## C11H10Cl2AlIN2S2(010) (No. 2), from the bulk band edges
ML-hybrid DFT (HSE06) results
ionization energy: 6.2 eV

## Ba5V2O9(O2) (No. 15), (001) facet, from the bulk band edges
ML-hybrid DFT (HSE06) results
ionization energy: 4.1 eV

## NaLiMo2As2O12(110) (No. 15), from the bulk band edges
ML-DFT (r2SCAN) results
ionization energy: 8.4 eV

## Sr3As4 (Fdd2), (010) surface, from the bulk band edges
ML-r²SCAN+rVV10 results
ionization energy: 3.6 eV

## Zn2Sn2AsP3(001) (No. 5), from the bulk band edges
ML-hybrid DFT (HSE06) results
ionization energy: 4.9 eV

## C7H9F4Hg2PO(-111) (No. 2), from the bulk band edges
ML-r²SCAN+rVV10 results
ionization energy: 6.4 eV

## AgInO2(10-11) (No. 194), from the bulk band edges
ML-hybrid DFT (HSE06) results
ionization energy: 5.6 eV

## MgZnCd2S4(001) (No. 121), from the bulk band edges
ML-r²SCAN+rVV10 results
ionization energy: 5.9 eV

## Co2CrNbO6(10-10) (No. 194), from the bulk band edges
ML-hybrid DFT (HSE06) results
ionization energy: 6.1 eV

## Cu4Hf7S16 (R-3m), (10-14) surface, from the bulk band edges
ML-DFT (r2SCAN) results
ionization energy: 5.4 eV

## Ti2CoO5 (C2/c), (001) surface, from the bulk band edges
ML-hybrid DFT (HSE06) results
ionization energy: 6.5 eV

## KCaSbO4 (Pnma), (110) surface, from the bulk band edges
ML-DFT (r2SCAN) results
ionization energy: 6.4 eV

## Zr5TiV4O15(201) (No. 198), from the bulk band edges
ML-DFT (r2SCAN) results
ionization energy: 3.5 eV

## SrCaGe(100) (No. 62), from the bulk band edges
ML-DFT (r2SCAN) results
ionization energy: 2.3 eV

## V3(PO4)2(100) (No. 64), from the bulk band edges
ML-hybrid DFT (HSE06) results
ionization energy: 5.4 eV

## Sr5La4Gd6Se20(001) (No. 62), from the bulk band edges
ML-hybrid DFT (HSE06) results
ionization energy: 5.3 eV